formula; functional; remark; result
bcc tungsten(110) on top of rhombohedral bismuth selenide (0001); ML-r2SCAN+rVV10; this method failed a lab check; work of separation (WoS) 2.25 J/m2
monoclinic Ta6S(10-1)/orthorhombic zinc orthostannate (001) [spinel (100)]; ML-r2SCAN+rVV10 with HSE06 band edges; this method failed a lab check; n-SBH -0.13 eV